Estimates, from a fitted model

Columns: ML-estimated bulk modulus K [GPa]; ML-estimated melting point T_m [K]
Rb(FeSb3)4 80 1100
TiGeO4 220 1600
EuPd 57 1300
MnAuGe (#216) 90 1000
Li24Si136 90 1200
AsPtSe 130 1200
Ni2Sn3Sb5 79 880
CsO3 16 570
O3Pb0.93Ge0.07C2 30 760
Ti3Si0.3Ge0.7C2 180 2500
KTmSe2 41 1700
CrIn2O6 100 1300
Y0.5Lu0.5 (#194) 44 1700
LuNiCoO4 160 1800
Pt0.7Ir0.3S2O8 (#12) 29 720
CrNiAs2 120 1300
Ga(BrO3)3 26 560
CdH (#225) 45 560
MgGaO2 130 1900
Sb8Au5 70 740
Ba3HfS5 49 2000
Pb0.55Sn0.45Se 51 1200
Nb5SnB2 200 2400
Hf6ZnSiC4 180 2800
CrNbTiO6 180 2100
LuTiO3 170 2400
NbZnSi 150 1800
Fe0.99Cu0.01 160 1700
Au0.02Si0.98 90 1400
Al2Mn3Ge3O12 170 1800
Cu0.95K0.05H 62 740
Nd4C2OSe 100 2200